{"compound": "Rb2K2BeSb2", "space_group": "No. 166", "method": "ML-r2SCAN+rVV10", "volume per atom [A^3/atom]": 42}
{"compound": "Cu5AsS6", "space_group": "No. 12", "method": "ML-r2SCAN+rVV10", "maximum ρλ over the transport axes [×10⁻¹⁶ Ω m²]": 26}
{"compound": "BaSrSiO4", "space_group": "P212121", "method": "ML-r2SCAN", "maximum thickness-shear electromechanical coupling coefficient k² [%]": 0}
{"compound": "CuTeSCl", "space_group": "No. 14", "method": "ML-r2SCAN+rVV10", "phonon free energy Fph(298 K) [meV atom⁻¹]": -31}